According to ML-r²SCAN, Sc2Sb3As3W2O24 (R-3) has a bulk modulus of 78 GPa.
At the ML-r2SCAN+rVV10 level, LaNp3P4 (Amm2) shows a bulk modulus of 83 GPa.